Surrogate-model predictions

1. orthorhombic Si₂N₂O (space group Cmc2₁), vanadium interstitial migration, neutral: ML-estimated r²SCAN migration barrier 0.77 eV
2. GaSb (space group F-43m), Cu on Ga moving with a neighbouring V_Ga in the +1 charge state, zinc-blende: ML-HSE06 kinetic barrier to long-range diffusion 1.38 eV
3. hexagonal BN, Li_i defect adjacent to the Ag_B substitutional defect: ML-estimated HSE06 (remark: shallow levels aren't counted) transition level above valence band (+1/0) 0.67 eV
4. Y3Al5O12, interstitially diffusing S in the -2 charge state, garnet: ML-r2SCAN rate-limiting migration barrier 1.19 eV
5. θ-Al2O3, Pt on interstitial sites carrying total charge +1: ML-HSE06 energy barrier for diffusion (excluding formation) 0.64 eV
6. MoS2, +1 state of interstitially diffusing P, bulk 2H: estimated HSE06 kinetic barrier to long-range diffusion 1.11 eV
7. 4H-SiC, Fe atom at an interstitial site next to a H atom at an interstitial site: estimated HSE06 pair binding energy (Fe_i(0) + H_i(+1) → Fe_i–H_i(+1)) 1.3 eV
8. beta-Ga2O3, Si occupying one O site next to the Fe_i defect: estimated HSE06 (remark: shallow levels aren't counted) 0/-1 ionization level above the VBM 3.61 eV
9. wurtzite AlN (space group P63mc), substitutional C on the N site as a nearest neighbour of substitutional Sn on the Al site: ML-predicted HSE06 binding energy (positive if they attract) (C_N(+3) + Sn_Al(+1) → C_N–Sn_Al(+4)) -0.3 eV
10. rhombohedral LaAlO3, Ag at a site normally held by Al paired with the O-on-Al substitution at nearest-neighbour distance: ML-estimated HSE06 Fermi-level-dependent binding energy at mid-gap 0.7 eV
11. HfO2 (space group Pca21), nearest-neighbor pair of a Sc_Hf substitution and nitrogen substituting for oxygen: surrogate HSE06 binding energy in the neutral charge state 1.43 eV
12. anatase TiO2 (space group I41/amd), F_O-La_Ti complex: estimated HSE06 association energy for F_O(+1) + La_Ti(+1) → F_O–La_Ti(+2) 0.09 eV
13. α-quartz SiO2, P_Si substitution paired with selenium at an oxygen site: estimated HSE06 binding energy of the complex formed via P_Si(+1) + Se_O(+1) → P_Si–Se_O(+2) -1.09 eV
14. bixbyite Sc2O3, Ta on Sc's site next to interstitial Na: ML-HSE06 binding energy (positive if they attract) (Ta_Sc(0) + Na_i(+1) → Ta_Sc–Na_i(+1)) 0.26 eV
15. hexagonal La2O3, Mo atom occupying a La site paired with interstitial Cu: ML-estimated HSE06 neutral-state association energy 1.36 eV
16. quartz-type GeO2, H in interstitial configuration, q = -1: ML-HSE06 migration barrier 0.71 eV
17. alpha-GaN, nearest-neighbor pair of substitutional Ta on the Ga sublattice and Si substituting for Ga: ML-predicted HSE06 (remark: shallow levels aren't counted) +3/+2 charge-state transition energy above the VBM 2.05 eV
18. zinc-blende SiGe, Hf on Ge's site next to interstitial O, an ordered alloy: ML-predicted HSE06 fixed-charge binding energy (q = 0) 0.6 eV
19. diamond cubic Si, complex of Ag substituting for Si and Sb replacing a Si atom: surrogate HSE06 pair binding energy at total charge -1 1.09 eV
20. diamond-cubic Ge (space group Fd-3m), N_i-O_i pair: estimated HSE06 (remark: shallow levels aren't counted) (+1/0) level measured from the valence band maximum 0.61 eV
21. diamond (C), In_C substitutional defect directly beside a single Mg atom replacing C: surrogate HSE06 binding energy with the Fermi level at the valence band's top 6.11 eV
22. rock-salt MgO, complex of a single Na atom replacing Mg and Mn occupying one Mg site at nearest-neighbour separation: ML-estimated HSE06 energy gain upon Mn_Mg(+2) + Na_Mg(-1) → Mn_Mg–Na_Mg(+1) 0.94 eV
23. wurtzite BeO, vacancy of Be next to interstitial C: estimated HSE06 neutral-state association energy 8.63 eV
24. GaAs, Si_As-V_As pair, q = -2, zinc-blende: ML-r2SCAN rate-limiting migration barrier 2.75 eV